crystal & symmetry & functional & effective mass (holes) [m_e] \\
\hline
Ba2CrTaO6 & I4/m, no. 87 & ML-r2SCAN+U & 4.1 \\
germanium(II) fluoride & Cmce, no. 64 & ML-r2SCAN+rVV10 & 2.31 \\